Cu$_8$Al$_4$Ge$_3$O$_{12}$ (P$\bar{1}$) by ML-r2SCANh -> high-frequency dielectric constant 5.57
Cd2V2O7 (P21/c), (100) surface by ML-r2SCAN+U -> E$_{surf}$ 0.63 J/m2
Mg2BrCl3 (R-3m), interstitial H by ML-DD-RSH-CAM (remark: further charges may be stable) -> (0/-1) thermodynamic transition level above the valence band edge 5.22 eV
NaRhGeO4 (Imma) by ML-r²SCAN -> average lattice thermal conductivity κ$_L$ at 300 K without isotope scattering (Boltzmann transport equation, r2SCAN) 20.4 W/(m K)
Ta$_{15}$C$_{13}$ (R$\bar{3}$m) by ML-r²SCAN -> α$_V$/3 at 300 K 5.4 ppm/°C
junction between β-Al$_{1.5}$In$_{0.25}$Ga$_{0.25}$O$_3$ and β-Al$_{0.5}$In$_{0.25}$Ga$_{1.25}$O$_3$, coherently strained to (010)-oriented β-Ga$_2$O$_3$ by an ML model of a dielectric-dependent hybrid + spin-orbit coupling (remark: this method failed a lab check) -> conduction band step from β-Al$_{1.5}$In$_{0.25}$Ga$_{0.25}$O$_3$ to β-Al$_{0.5}$In$_{0.25}$Ga$_{1.25}$O$_3$ -0.73 eV
Ho2HfIr2Si3 (Cmcm) by ML-r²SCAN -> shear modulus G 79 GPa
ZrAsSeS3 (R-3) by ML-r2SCAN+rVV10 -> shear modulus G 14.4 GPa
SiO$_2$ (P2$_1$/c), Si$_{i}$ by ML-r2SCAN with HSE06 band edges (remark: further charges may be stable) -> (+1/0) thermodynamic transition level above the valence band edge 4.48 eV
TiAg$_2$O$_3$ (Cmc2$_1$) by ML-r2SCAN+rVV10 -> CBM effective mass 0.68 m₀
Na2DyReO6 (P1) by ML-r²SCAN -> high-frequency dielectric constant 4.32
BaAl(HAsO$_4$)(AsO$_4$)·2H$_2$O(10$\bar{2}$) (P2$_1$) by ML-r2SCAN+rVV10 -> E$_{surf}$ 0.65 J/m2
Zr$_{11}$Co$_3$B$_{25}$Rh (R$\bar{3}$m), V$_{B}^{0}$, μ_B at the B-rich limit by ML-r²SCAN -> formation energy 1.18 eV
In$_5$CsTe$_8$ (C2/m) by ML-HSE -> high-frequency dielectric constant 9.1
ZnAl$_2$O$_4$(001) covered by W(110) by ML-r2SCAN+rVV10 with HSE06 band edges -> n-type barrier height 2.36 eV
Nb$_5$N$_6$(10$\bar{1}$0) deposited on Si$_2$CN$_4$(100) by ML-r2SCAN+rVV10 (remark: this method failed a lab check) -> work of separation 2.43 J/m2